Rough figures, taken from calculations and perturbed at random

Crystal & Space group & Case & Theory & Remark & Result \\
\hline
cubic BN & - & C on the N sublattice and Mg occupying one B site side by side & approximate HSE06 & - & -1/-2 level, VBM-referenced 3.47 eV \\
Au & - & Pt substituting Au and migrating via a Au vacancy, fcc & approximate r2SCAN & - & activation energy for migration (in all three dimensions) 0.89 eV \\
monoclinic HfO2 & P21/c & single Ca atom replacing Hf and the In-on-Hf substitution on neighbouring sites & approximate HSE06 & the host may rearrange around Ca_Hf–In_Hf(-1) & energy of the -1/-3 transition above the valence band top 1.34 eV \\
monoclinic ZrO2 & P21/c & substitutional magnesium on the zirconium sublattice paired with titanium replacing a zirconium atom & approximate HSE06 & - & (0/-2) level measured from the valence band maximum 1.53 eV \\
wurtzite GaN & - & Si_Ga substitutional defect directly beside substitutional In on the Ga site & approximate HSE06 & - & neutral complex dissociation energy 0.45 eV \\
4H-SiC & - & single Ti atom replacing Si and a single As atom replacing Si on neighbouring sites & approximate HSE06 & - & transition level above valence band (+1/0) 2.38 eV \\
SiO2 & P3221 & interstitial tin diffusion, α-quartz, charge +2 & approximate r2SCAN & The lowest form's or the saddle's largest moves, in the smaller cell and then in HSE06, add up to over 0.8 Å, so HSE06's value is less sure & hopping barrier for long-range diffusion (along [0 0 1]) 0.23 eV \\
diamond (C) & - & nearest-neighbour pair of Sn on the C sublattice and the Ge_C substitutional defect & approximate HSE06 & Ge_C–Sn_C(+2) may not be converged; Ge_C–Sn_C(+1) may not be converged & ε(+2/+1) referenced to the valence band edge 0.62 eV \\